Within ML-r2SCAN meta-GGA, TaW2Au (P4/nmm) is found to have a binding energy per atom relative to free atoms (SOC included) of 6.65 eV/atom. Within ML-r2SCAN meta-GGA, KY8Mg17Ru14W7 (P4/mmm) is found to have a binding energy per atom relative to free atoms (SOC included) of 4.46 eV/atom. Within ML-r2SCAN meta-GGA, Y3Au2In9 (Immm) is found to have a binding energy per atom relative to free atoms (SOC included) of 3.28 eV/atom. Within ML-r2SCAN meta-GGA, GaIrAs (I41md) is found to have a binding energy per atom relative to free atoms (SOC included) of 4.31 eV/atom. Within ML-r2SCAN meta-GGA, Pd2CuTe (Fm-3m) is found to have a binding energy per atom relative to free atoms (SOC included) of 3.68 eV/atom. Within ML-r2SCAN meta-GGA, Ti4Mo5Sn (Pmma) is found to have a binding energy per atom relative to free atoms (SOC included) of 5.12 eV/atom. Within ML-r2SCAN meta-GGA, HfZrZn2Co2Se4O4 (Fd-3m) is found to have a binding energy per atom relative to free atoms (SOC included) of 4.87 eV/atom. La2In9Ir2Pt5 (P63/mmc) was studied in ML-r2SCAN meta-GGA, where its binding energy per atom relative to free atoms (SOC included) equals 4.36 eV/atom. Within ML-r2SCAN+rVV10, RbAuBr2 (R-3m) is found to have a binding energy per atom relative to free atoms (SOC included) of 2.85 eV/atom. Sr3GaSn3Au4 (R-3m) was studied in ML-r2SCAN meta-GGA, where its binding energy per atom relative to free atoms (SOC included) equals 3.53 eV/atom. BaRh2Si2 (Cmcm) was studied in ML-r2SCAN meta-GGA, where its binding energy per atom relative to free atoms (SOC included) equals 5.25 eV/atom. Within ML-r2SCAN meta-GGA, Mg28BeZnN2 (P3m1) is found to have a binding energy per atom relative to free atoms (SOC included) of 2.07 eV/atom.